Neural-network predictions for real and hypothetical materials:

With ML-r²SCAN with hybrid band edges, we obtain for a-Nb2Be2O7 on GaP (remark: a learned potential made the glass; this method failed a lab check) an electron barrier of 0.43 eV.

With ML-r²SCAN+rVV10, we obtain for a two-layer TaMoTe4 slab (remark: this method failed a lab check) a work of separation of 0.368 J/m².

With ML-r²SCAN+rVV10, we obtain for glassy Si0.76W0.17P0.07O2.205 (remark: a learned potential made the glass) a Young's modulus of 54 GPa.

Calculations on monolayer MoS2 on Pd(110) with ML-r²SCAN+rVV10 yield a unrelaxed work of separation of 1.66 J/m².

With ML-r²SCAN+rVV10 with HSE06 band edges, we obtain for interstitial Bi in YBiTe3 (R3m) (in the growth that favours it most) (remark: further charges may be stable) a formation energy with Fermi level in mid gap of 1.74 eV.

With ML-r²SCAN+rVV10, we obtain for glassy Ga0.4In0.25Zn0.19Ge0.16O1.485 (remark: a learned potential made the glass) a density of 5.59 g/cm³.

Calculations on Ti2Ga3 deposited on c-BN (110) with ML-r²SCAN with HSE06 band edges (remark: this method failed a lab check) yield an electron barrier of 3.08 eV.

With ML-r²SCAN, quasi-harmonic to first order, we obtain for Rh2InAs (P63/mcm) a mean linear thermal expansion at 300 K by r2SCAN of 11.0 10⁻⁶/K.